{"compound": "SnTi2O6 (11-1) surface", "space_group": "C2/c", "system": "from the bulk band edges", "method": "ML-DFT (r2SCAN)", "ionization potential [eV]": 8.0}
{"compound": "Si3P4 (111) surface", "space_group": "Fd-3m", "system": "from the bulk band edges", "method": "ML-hybrid DFT (HSE06)", "ionization potential [eV]": 5.5}
{"compound": "BaCa3V4O14", "space_group": "F222", "system": "(011) surface, from the bulk band edges", "method": "ML-DFT (r2SCAN)", "ionization potential [eV]": 6.9}
{"compound": "AgGaTe2 (-111) surface", "space_group": "P-1", "system": "from the bulk band edges", "method": "ML-r2SCAN+rVV10", "ionization potential [eV]": 5.1}
{"compound": "TlTaO4 (010) surface", "space_group": "P2/c", "system": "from the bulk band edges", "method": "ML-hybrid DFT (HSE06)", "ionization potential [eV]": 7.9}
{"compound": "Rb4BeO3 (010) surface", "space_group": "P-1", "system": "from the bulk band edges", "method": "ML-hybrid DFT (HSE06)", "ionization potential [eV]": 2.5}
{"compound": "KCdGeSe2 (100) surface", "space_group": "P-1", "system": "from the bulk band edges", "method": "ML-hybrid DFT (HSE06)", "ionization potential [eV]": 4.4}
{"compound": "ZnInGa2AsS4 (110) surface", "space_group": "P1", "system": "from the bulk band edges", "method": "ML-r2SCAN+rVV10", "ionization potential [eV]": 6.1}
{"compound": "Ca5CuO6 (10-1) surface", "space_group": "C2/m", "system": "from the bulk band edges", "method": "ML-hybrid DFT (HSE06)", "ionization potential [eV]": 4.9}
{"compound": "CdZn2S3 (101) surface", "space_group": "Cc", "system": "from the bulk band edges", "method": "ML-hybrid DFT (HSE06)", "ionization potential [eV]": 6.7}
{"compound": "SrTiOF4 (100) surface", "space_group": "Pbcm", "system": "from the bulk band edges", "method": "ML-DFT (r2SCAN)", "ionization potential [eV]": 8.1}
{"compound": "FeTa2Se4", "space_group": "C2/m", "system": "(201) surface, from the bulk band edges", "method": "ML-hybrid DFT (HSE06)", "ionization potential [eV]": 5.1}
{"compound": "TaPO5 (010) surface", "space_group": "P2_1/c", "system": "from the bulk band edges", "method": "ML-hybrid DFT (HSE06)", "ionization potential [eV]": 10.1}
{"compound": "ZnGeAs2 (103) surface", "space_group": "I-42d", "system": "from the bulk band edges", "method": "ML-DFT (r2SCAN)", "ionization potential [eV]": 4.9}
{"compound": "Y2Te4O15", "space_group": "P21/c", "system": "(011) surface, from the bulk band edges", "method": "ML-hybrid DFT (HSE06)", "ionization potential [eV]": 8.5}
{"compound": "AgMnF4 (10-1) surface", "space_group": "P2_1/c", "system": "from the bulk band edges", "method": "ML-r2SCAN+U", "ionization potential [eV]": 6.8}
{"compound": "ZnAlAsTe", "space_group": "R3m", "system": "(11-20) surface, from the bulk band edges", "method": "ML-hybrid DFT (HSE06)", "ionization potential [eV]": 5.6}
{"compound": "Na4OAt2 (103) surface", "space_group": "I4/mmm", "system": "from the bulk band edges", "method": "ML-hybrid DFT (HSE06)", "ionization potential [eV]": 4.4}
{"compound": "BaGa4O7 (001) surface", "space_group": "C2/c", "system": "from the bulk band edges", "method": "ML-hybrid DFT (HSE06)", "ionization potential [eV]": 7.2}
{"compound": "CaPbV2O8 (110) surface", "space_group": "C2", "system": "from the bulk band edges", "method": "ML-r2SCAN+U", "ionization potential [eV]": 8.4}
{"compound": "RbFeO3 (011) surface", "space_group": "P2_1/c", "system": "from the bulk band edges", "method": "ML-DFT (r2SCAN)", "ionization potential [eV]": 4.8}
{"compound": "Fr3Am(PO4)2 (0001) surface", "space_group": "P-3m1", "system": "from the bulk band edges", "method": "ML-hybrid DFT (HSE06)", "ionization potential [eV]": 4.4}
{"compound": "CdInPS (021) surface", "space_group": "Pmm2", "system": "from the bulk band edges", "method": "ML-DFT (r2SCAN)", "ionization potential [eV]": 5.5}
{"compound": "Ba2TaMoO6 (110) surface", "space_group": "Fm-3m", "system": "from the bulk band edges", "method": "ML-r2SCAN+U", "ionization potential [eV]": 4.6}
{"compound": "Ge3N4 (110) surface", "space_group": "Fd-3m", "system": "from the bulk band edges", "method": "ML-DFT (r2SCAN)", "ionization potential [eV]": 6.5}
{"compound": "RbNaMo2O4 (10-2) surface", "space_group": "P2/m", "system": "from the bulk band edges", "method": "ML-r2SCAN+U", "ionization potential [eV]": 2.6}
{"compound": "AgBiP2Se6 (11-21) surface", "space_group": "P312", "system": "from the bulk band edges", "method": "ML-DFT (r2SCAN)", "ionization potential [eV]": 5.6}
{"compound": "AgCuVO4 (010) surface", "space_group": "Pbca", "system": "from the bulk band edges", "method": "ML-hybrid DFT (HSE06)", "ionization potential [eV]": 7.4}
{"compound": "Ba4Nb2S9 (151) surface", "space_group": "C2/m", "system": "from the bulk band edges", "method": "ML-hybrid DFT (HSE06)", "ionization potential [eV]": 5.5}
{"compound": "CdSiN2 (110) surface", "space_group": "I-42d", "system": "from the bulk band edges", "method": "ML-DFT (r2SCAN)", "ionization potential [eV]": 5.9}
{"compound": "Fr4MgP2 (0001) surface", "space_group": "R-3m", "system": "from the bulk band edges", "method": "ML-hybrid DFT (HSE06)", "ionization potential [eV]": 2.2}
{"compound": "Gd3TaNb2O12 (100) surface", "space_group": "I4_1cd", "system": "from the bulk band edges", "method": "ML-hybrid DFT (HSE06)", "ionization potential [eV]": 6.9}